Ca2LaAlCo5O14 (space group P-1) by ML-r2SCAN+U => valence-band hole effective mass 6.1 m_0
Pt3Sn(111) on Nb2O5(111) (B-type pentoxide structure) by ML-r2SCAN+rVV10 with HSE06 band edges => n-type barrier height 0.87 eV
In2SnSiP4 (space group Fmm2), (010) surface by ML-r2SCAN => surface energy per unit area 0.58 J m⁻²
cubic iron (space group I4̄3m), single zinc impurity atom by ML-r2SCAN => impurity solution energy relative to its pure element 0.21 eV